Estimates for ideal, clean interfaces

Crystal, Method, Work of separation (WoS) [J m⁻²]
monoclinic Ga4GeO8(20-1)/rhombohedral RbLaSe2(0001), estimated r2SCAN+rVV10, 0.54
tetragonal NbAs(001)/cubic V3Ge(100), estimated r2SCAN+rVV10, 5.29
cubic YIr2(100)/orthorhombic PtGe2(110), estimated r2SCAN+rVV10, 3.12
tetragonal MoO2(100)/cubic LaMg(110), estimated r2SCAN+rVV10, 2.73